Every entry in this file is a machine-learned estimate of what the listed functional would return, not a calculated or measured result. Some random noise has been added.

The ML-estimated r2SCAN data give the best-site segregation energy for an extra Hf atom between lattice sites at the amorphous Ta0.7La0.3O2.2/Si(001) interface (remark: an idealized interface; a learned potential made the glass) as about -4.0 eV.
As for the interface between Ag(001) and ZrO2(-111) (baddeleyite structure) containing 7.9e14 Si atoms per square centimetre (remark: not checked against measurements), the relaxed adhesion energy (work per area to split the interface, minimized over which surface keeps the impurity) with ML-estimated r2SCAN comes out at about 0.7 J/m2.
ML-estimated HSE06 total neutral-cluster binding energy for a dopant-vacancy complex of composition MgBiV in silicon: 4.4 eV.
This section concerns P substituting for Si and an interstitial Mn atom side by side in silicon, whose pair dissociation energy (energy needed to split the neutral pair into isolated neutral defects) in ML-estimated HSE06 is 0.48 eV.
